Estimated by a model fitted to DFT

4H-SiC, nearest-neighbour pair of a single Sb atom replacing Si and Cl substituting for C | surrogate HSE06 (remark: shallow levels aren't counted) | +4/+3 ionization level above the VBM: 0.58 eV
α-quartz SiO2, Ga replacing a Si atom next to substitutional Nb on the Si sublattice | estimated HSE06 (remark: shallow levels aren't counted) | transition level for -1/-2 relative to the VBM: 6.96 eV
β-Ga2O3, manganese at a gallium site beside a fluorine atom occupying an oxygen site | ML-HSE06 (remark: shallow levels aren't counted) | transition level above valence band (+1/0): 2.2 eV
2H-MoS2 (space group P63/mmc), complex of F at a site normally held by S and Al on the Mo sublattice at nearest-neighbour separation | estimated HSE06 (remark: shallow levels aren't counted) | location of ε(0/-1) above the valence band edge: 0 eV
tetragonal SrTiO3 (space group I4/mcm), single Sr vacancy and one Cd atom in place of a host Ti atom side by side | surrogate HSE06 (remark: shallow levels aren't counted) | ε(-2/-4) referenced to the valence band edge: 1.09 eV
monoclinic HfO2, H_i-Mn_i pair | ML-estimated HSE06 (remark: shallow levels aren't counted) | transition level for -1/-2 relative to the VBM: 4.83 eV
alpha-Al2O3, boron on the aluminum site next to an iron atom occupying an aluminum site | ML-HSE06 (remark: shallow levels aren't counted) | transition level for +2/+1 relative to the VBM: 0.6 eV
wurtzite GaN, Cl on N's site next to F on N's site | ML-HSE06 (remark: shallow levels aren't counted) | position of the +4/+2 level above the VBM: 1.56 eV
HfZrO4 (space group Pc), Te on the O sublattice as a nearest neighbour of Ga at a site normally held by Hf, an ordered alloy | ML-HSE06 (remark: shallow levels aren't counted) | location of ε(+5/+3) above the valence band edge: 1.1 eV
tetragonal rutile SnO2, C_O-V_Sn pair | ML-predicted HSE06 (remark: shallow levels aren't counted) | thermodynamic charge transition level (+5/+4) from the valence band: 0.57 eV
cubic In2O3, complex of the Be-on-In substitution and La on the In sublattice at nearest-neighbour separation | estimated HSE06 (remark: shallow levels aren't counted) | ε(+1/0) above the valence band maximum: 1.04 eV
zircon-type HfSiO4, Lu on Si's site next to a vacancy of Hf | surrogate HSE06 (remark: shallow levels aren't counted) | (-4/-5) level measured from the valence band maximum: 3.09 eV
rock-salt MgO, Sn_Mg substitution paired with Sn replacing a Mg atom | ML-predicted HSE06 (remark: shallow levels aren't counted) | transition level above valence band (0/-1): 6.26 eV
BN (space group F-43m), Ba_B-Li_B pair | ML-predicted HSE06 (remark: shallow levels aren't counted) | -2/-3 ionization level above the VBM: 4.05 eV
hexagonal La2O3, substitutional Mg on the La sublattice paired with the O vacancy | surrogate HSE06 (remark: shallow levels aren't counted) | ε(-1/-3) referenced to the valence band edge: 5.15 eV
C-type Y2O3, Lu on Y's site next to interstitial Ni | ML-predicted HSE06 (remark: shallow levels aren't counted) | transition level above valence band (+3/+2): 0.56 eV
wurtzite ZnO, O on Zn's site next to a vacancy of O | ML-HSE06 (remark: shallow levels aren't counted) | 0/-1 ionization level above the VBM: 2.37 eV
diamond-cubic germanium (space group #227), complex of interstitial vanadium and Ti on a lattice site | ML-estimated HSE06 (remark: shallow levels aren't counted) | transition level ε(2+/+) measured from the VBM: 0.23 eV
diamond cubic Si (space group Fd-3m), vacancy of Si next to interstitial Fe | ML-predicted HSE06 (remark: shallow levels aren't counted) | ε(+1/0) − E_V: 0.12 eV
zinc-blende AlAs, nearest-neighbour pair of an empty As lattice site and Sn on the Al sublattice | estimated HSE06 (remark: shallow levels aren't counted) | ε(+2/0) referenced to the valence band edge: 0.95 eV
zinc-blende GaAs, interstitial C and the B-on-Ga substitution side by side | ML-HSE06 (remark: shallow levels aren't counted) | transition level above valence band (0/-1): 1.1 eV
wurtzite BeO, complex of a C_Be substitution and substitutional W on the Be sublattice | estimated HSE06 (remark: shallow levels aren't counted) | ε(-2/-3) referenced to the valence band edge: 8.15 eV
crystalline InGaZnO4, with Ga and Zn ordered in rows, Mg occupying one In site paired with one Na atom in an interstitial position at nearest-neighbour distance | surrogate HSE06 (remark: shallow levels aren't counted) | thermodynamic +1/0 level above the valence band: 0.1 eV
Si2N2O (space group Cmc21), first-neighbour pair formed by the Se-on-O substitution and substitutional Be on the Si site | surrogate HSE06 (remark: shallow levels aren't counted) | +2/+1 thermodynamic level (from VBM): 0.84 eV
wurtzite AlN (space group P63mc), complex of a Sn_Al substitution and a Be atom at an interstitial site | ML-predicted HSE06 (remark: shallow levels aren't counted) | +3/+1 level relative to the VBM: 2.66 eV
alpha-SnO (space group P4/nmm), substitutional Al on the Sn site with a single Te atom replacing O as its nearest neighbour | estimated HSE06 (remark: shallow levels aren't counted) | thermodynamic charge transition level (+1/0) from the valence band: 0.31 eV
zinc-blende InP, single Cl atom replacing P in the first coordination shell of Sn on the In sublattice | estimated HSE06 (remark: shallow levels aren't counted) | location of ε(+2/+1) above the valence band edge: 0.47 eV
2H-WS2 (space group P63/mmc), Mn interstitial as a nearest neighbour of a single Zn atom replacing W | surrogate HSE06 (remark: shallow levels aren't counted) | location of ε(-1/-2) above the valence band edge: 1.48 eV
Cu2O (space group Pn-3m), B on the Cu site next to N at an O site | surrogate HSE06 (remark: shallow levels aren't counted) | +1/0 level, VBM-referenced: 1.48 eV
beta-Si3N4 (space group P63/m), Mg_Si substitutional defect adjacent to Se on the N sublattice | ML-estimated HSE06 (remark: shallow levels aren't counted) | position of the -1/-3 level above the VBM: 5.74 eV